Approximate values: calculated results with some random noise added.

Within approximate HSE06, the substitutional impurity energy on the aluminum site in the second atomic plane of AlN, referenced to the principal interface site for a substitutional Sc impurity (Al or Ga site) at the AlN/GaN(0001) interface (2D concentration of 2.85×10¹⁴ atoms per cm²) comes to about 0.00 eV.
Approximate r²SCAN+rVV10 predicts the unrelaxed interfacial cleavage energy for a Pt<sub>3</sub>Sn(111) contact to ML GeS (remark: the sheet didn't stay whole) to be about 2.1 J/m2.
We consider diffusion of interstitial tantalum in 3C-SiC (1+ charge state) (remark: r2SCAN's barrier changed by -0.30 eV from the smaller supercell to the larger, so it may not be converged in the cell's size; In r2SCAN, at the lowest form, the triplet lies only +0.33 eV from the closed shell before it relaxes, and it has a path only in the smaller cell), for which the approximate HSE06 three-dimensional migration energy is about 1.2 eV.
For reference, the approximate r2SCAN max. E<sub>TS</sub> over solute jumps for vacancy-assisted diffusion of substitutional oxygen on nitrogen sites in wurtzite AlN (2+ charge state) (remark: The guest and the vacancy have formal charges of one sign, so they may repel, and be kept together only by the definition) is 4.52 eV.
The approximate r2SCAN value of the work of separation with slabs frozen at the interface geometry for a crystalline Ta<sub>3</sub>ZrN<sub>4</sub>/a-Al<sub>2</sub>O<sub>3</sub> stack, with 4.5 O/nm² at the interface (remark: a learned potential made the glass) is about 4.2 J/m2.
What does approximate r2SCAN give for the (2-/3-) level relative to the valence band maximum of an aluminum monovacancy in cubic AlAs (remark: v_Al can rearrange into a lower defect)? about 1.42 eV.
Result for a germanium–lithium defect pair (Ge<sub>Si</sub>–Li<sub>i</sub>) in α-quartz SiO<sub>2</sub>, approximate PBE0 level, (+/-) level relative to the valence band maximum: 5.05 eV.
Approximate r2SCAN | vacancy-assisted diffusion of substitutional silicon on cobalt sites in hcp Co | activation energy of the diffusion coefficient | about 2.15 eV
The approximate r²SCAN+rVV10 with HSE06 band edges number for the valence-band edge of SrO above that of MgNb<sub>2</sub>O<sub>6</sub> of the cubic SrO(100)/columbite MgNb<sub>2</sub>O<sub>6</sub>(110) heterointerface is about 1.54 eV.
For diffusion of interstitial boron in 3C-SiC (1+ charge state) (remark: The lowest form's or the saddle's largest moves, in the smaller cell and then in HSE06, add up to over 0.8 Å, so HSE06's value is less sure), the three-dimensional migration energy at the approximate r2SCAN level of theory is about 0.51 eV.
